| Formula | Functional | Remark | Electron barrier from the first layer into the second [eV] |
|---|---|---|---|
| junction between KNb0.75Sb0.25O3 and CaZr0.5Ti0.5O3, coherently strained to (001)-oriented BaZrO3 | an ML model of a dielectric-dependent hybrid with spin–orbit coupling | this method failed a lab check | 1.22 |
| PbHf0.75Sn0.25O3/LaGa0.75Sc0.25O3 on KNb0.75Sb0.25O3(001) | an ML model of a dielectric-dependent hybrid with spin–orbit coupling | this method failed a lab check | 2.47 |
| junction between β-Al0.5Ga1.5O3 and β-Al1.25Ga0.75O3, coherently strained to (001)-oriented β-Al1.25In0.5Ga0.25O3 | an ML model of a dielectric-dependent hybrid with spin–orbit coupling | this method failed a lab check | 0.71 |
| junction between KNbO3 and K0.5Na0.5SbO3, coherently strained to (001)-oriented GdScO3 | an ML model of a dielectric-dependent hybrid with spin–orbit coupling | this method failed a lab check | -1.25 |